Approximate values: calculated results with some random noise added.

When the AlxGa1−xSb (x = 0.875)–InP1−xSbx (x = 0.5) heterointerface, coherently strained to (001)-oriented Al0.875Ga0.125Sb is treated with approximate HSE06+SOC, the electron barrier from the first layer into the second is about -0.9 eV.
Our approximate r²SCAN+rVV10 with HSE06 band edges estimate of the conduction offset (film less substrate) for the rhombohedral CdCl2(0001)/hexagonal ZnO(0001)A interface is 0.46 eV.
For Mo migration by the interstitial mechanism in In2O3 (Ia-3, bixbyite, charge +3, unpaired electrons: 3) (remark: At the lowest form or the saddle a carrier is only weakly bound, and spreads over much of the supercell), the approximate HSE06 migration barrier (in all three dimensions) is 2.0 eV.
With approximate HSE06, the metastable transition level below conduction band (+3/+2) for Cl on O's site next to N on O's site in α-Al2O3 (R-3c) is 7.17 eV.
Based on approximate r2SCAN, the transition level above valence band (0/-2) for the silicon–silicon complex (Si_Hf–Si_Hf) in orthorhombic HfO2 (#29) is estimated at 3.90 eV.
For the 2D heterostructure PtSTe/GaSe (remark: this method failed a lab check: barrier for holes), we find the approximate r²SCAN+rVV10 with HSE06 band edges hole barrier from the lower sheet into the upper to be -1.40 eV.
The approximate HSE06 value of the transition level below conduction band (+2/+1) for a germanium–oxygen divacancy (Va_Ge–Va_O) in rutile GeO2 (remark: v_Ge–v_O(+2) can rearrange into a lower defect; the host may rearrange around v_Ge–v_O(+2); a lower state of v_Ge–v_O(+2) may be missing; the host may rearrange around v_Ge–v_O(+1); v_Ge–v_O can rearrange into a lower defect) is about 3.9 eV.
With the approximate r2SCAN functional, the shift of the band offsets (Si0.5Ge0.5 less Si) for tin substituted for germanium or silicon at the interface of Si0.5Ge0.5 grown on Si(001) (at a coverage of 0.84 × 10¹⁴ atoms cm⁻²) (remark: the alloy is an ordered stand-in) works out to about -0.02 eV.
In the case of P migration by the interstitial mechanism in HfO2 (P21/c, monoclinic, charge +5), the migration barrier (within the (1 0 0) plane) from approximate HSE06 is about 2.46 eV.
Result for the 2D heterostructure SnS2/BiOI, approximate r²SCAN+rVV10 with HSE06 band edges level, electron barrier from the lower sheet into the upper: -0.54 eV.
When the 2D heterostructure Sb2Te2Se/MoS2 (remark: this method failed a lab check: barrier for holes) is treated with approximate r²SCAN+rVV10 with HSE06 band edges, the hole barrier from the lower sheet into the upper is -1.1 eV.
In approximate HSE06, the migration barrier (in all three dimensions) associated with interstitial tin (Sn_i) diffusion in InP (q = 0) is 0.75 eV.
For the Si/Si0.75Ge0.25(001) heterostructure with Ga replacing an interfacial Ge or Si atom (at a coverage of 1.66 × 10¹⁴ atoms cm⁻²) (remark: the alloy is an ordered stand-in), we find the approximate HSE06 partition energy (inside Si less inside Si0.75Ge0.25) to be 0.11 eV.
Density functional theory with approximate r2SCAN puts the binding energy (positive if they attract) (v_O(+2) + v_Zr(-4) → v_O–v_Zr(-2)) for an oxygen–zirconium divacancy (Va_O–Va_Zr) in monoclinic ZrO2 (#14) (remark: v_Zr can rearrange into a lower defect) at about 2.48 eV.
For Se in place of Ge or Si at the interface of Ge on Si(111) (1.95×10¹⁴ per cm²), the approximate r2SCAN segregation energy (from the interior of Ge) is -0.17 eV.
